Crystal; Symmetry; Method; Result
Ca2Y4Al2I3O9; Cc; ML-DFT-r2SCAN; high-frequency dielectric constant 4.55
SrNi2Mo3O12; Pbcm; ML-r2SCAN+U and HSE06; high-frequency dielectric constant 3.68
Sr3PbMgO6; R-3c; ML-r2SCAN+U and HSE06; high-frequency dielectric constant 3.76
ordered Sn0.75Ge0.25ClF; Pna21; ML-DFT-r2SCAN; high-frequency dielectric constant 3.68
BiO(HCO3); Pnma; ML-DFT-HSE06; high-frequency dielectric constant 3.62
TlAg2AsS4; I-42m; ML-DFT-r2SCAN; electronic dielectric permittivity εel (r2SCAN meta-GGA) 7.61
Nb2V4O9; P3c1; ML-r2SCAN+U; high-frequency dielectric constant 9.3
Na4Zn3S5; Pnma; ML-DFT-r2SCAN; electronic dielectric permittivity εel (r2SCAN meta-GGA) 4.38
RbKHgSnTe4; I-4; ML-DFT-r2SCAN; electronic dielectric permittivity εel (r2SCAN meta-GGA) 7.24
Sr3Sb2O6; P-1; ML-DFT-r2SCAN; electronic dielectric permittivity εel (r2SCAN meta-GGA) 3.64
Lu(SH)2Cl; P21/m; ML-r2SCAN and r2SCAN+rVV10; high-frequency dielectric constant 4.26
Rb2PdPtS3; Fmmm; ML-r2SCAN and r2SCAN+rVV10; high-frequency dielectric constant 5.60